crystal	space group	theory	e⁻ polaron binding energy [meV]
orthorhombic Sm4H8BrCl3O8	Pnma	ML-r2SCAN	207